Machine-learning estimates, not calculations

ML-estimated HSE06 run on BN (boron nitride) (F-43m), boron-site scandium neighboring oxygen in an interstitial position (Sc_{B}–O_{i}) (remark: shallow levels aren't counted) finished: (0/1+) level relative to the valence band maximum = 0.03 eV
ML-predicted HSE06 run on monoclinic zirconium(IV) oxide (P21/c), zirconium-site tantalum neighboring zirconium-site tungsten (TaZr–WZr) (remark: shallow levels aren't counted) finished: (2+/3+) level relative to the valence band maximum = 2.82 eV